amorphous Co72P23Ta5 by ML-r2SCAN (remark: a learned potential made the glass) => formation energy -0.18 eV/atom
amorphous Zn70W21In9 oxide by ML-r²SCAN+rVV10 (remark: a learned potential made the glass) => formation energy -1.82 eV/atom
amorphous Fe77Co14B9 alloy by ML-r2SCAN (remark: a learned potential made the glass) => formation energy 0.07 eV/atom
a-Sb28Te51Se21 by ML-r²SCAN+rVV10 (remark: a learned potential made the glass) => formation energy -0.02 eV/atom
amorphous N33H20Si29C18 at 2.621 g/cm³ by ML-r²SCAN+rVV10 (remark: a learned potential made the glass) => formation energy -0.54 eV/atom
amorphous 93HfO2–5.3Sc2O3–1.6Y2O3 (mol%) by ML-r²SCAN+rVV10 (remark: a learned potential made the glass) => formation energy -3.75 eV/atom
amorphous Ge63Al19Se18 oxide by ML-r²SCAN+rVV10 (remark: a learned potential made the glass) => formation energy -1.89 eV/atom
a-Si0.78Zr0.16Al0.06O0.788N0.788 by ML-r²SCAN+rVV10 (remark: a learned potential made the glass) => formation energy -2.05 eV/atom
amorphous 51.5La2O3–30.3ZrO2–18.2HfO2 (mol%) by ML-r²SCAN+rVV10 (remark: a learned potential made the glass) => formation energy -3.73 eV/atom
a-N79H15Si6 (ρ = 2.044 g/cm³) by ML-r²SCAN+rVV10 (remark: a learned potential made the glass) => formation energy -0.04 eV/atom
amorphous Co55Zr25B20 alloy by ML-r2SCAN (remark: a learned potential made the glass) => formation energy -0.16 eV/atom
amorphous Fe70Zn10P20 by ML-r2SCAN (remark: a learned potential made the glass) => formation energy -0.09 eV/atom
a-Si0.71Ba0.23Zr0.06O0.294N0.984 by ML-r²SCAN+rVV10 (remark: a learned potential made the glass) => formation energy -1.63 eV/atom
a-Si50C20N30 (ρ = 2.381 g/cm³) by ML-r²SCAN+rVV10 (remark: a learned potential made the glass) => formation energy -0.31 eV/atom
amorphous Zr42Ta39B19 alloy by ML-r2SCAN (remark: a learned potential made the glass) => formation energy -0.03 eV/atom
amorphous Co84B9Hf7 alloy by ML-r2SCAN (remark: a learned potential made the glass) => formation energy 0.02 eV/atom
amorphous 41.7In2O3–42.5TeO2–15.7P2O5 (mol%) by ML-r²SCAN+rVV10 (remark: a learned potential made the glass) => formation energy -1.84 eV/atom
amorphous 86SiO2–14HfO2 (mol%) by ML-r²SCAN+rVV10 (remark: a learned potential made the glass) => formation energy -3.05 eV/atom
amorphous Ge16Sb12As63Te9 by ML-r²SCAN+rVV10 (remark: a learned potential made the glass) => formation energy 0.10 eV/atom
amorphous 60Al2O3–40Nb2O5 (mol%) by ML-r²SCAN+rVV10 (remark: a learned potential made the glass) => formation energy -3.04 eV/atom
amorphous Ge38Sb62 by ML-r²SCAN+rVV10 (remark: a learned potential made the glass) => formation energy 0.16 eV/atom
a-Ge63In9Se28 by ML-r²SCAN+rVV10 (remark: a learned potential made the glass) => formation energy -0.04 eV/atom
a-Sb13Ge8Te65S14 by ML-r²SCAN+rVV10 (remark: a learned potential made the glass) => formation energy 0.01 eV/atom
a-W40N45Zr15 by ML-r2SCAN (remark: a learned potential made the glass) => formation energy -0.51 eV/atom